ML estimates for materials that may not exist (not simulated directly):

| Crystal | Space group | Case | Theory | Remark | Result |
|---|---|---|---|---|---|
| CoNi3 | No. 62 | neutral vacancy on the Co sublattice, Co-rich | ML-DFT (r2SCAN) | - | ΔE_f 1.7 eV |
| Al0.1875Ga0.8125As0.875P0.125/Zn0.8125Cd0.1875S0.1875Se0.8125, (001) orientation, at the in-plane lattice constant of Zn0.875Cd0.125Se | - | - | ML-HSE06 + spin-orbit coupling | this method failed a lab check | valence band lineup (Al0.1875Ga0.8125As0.875P0.125 measured from Zn0.8125Cd0.1875S0.1875Se0.8125) 0.9 eV |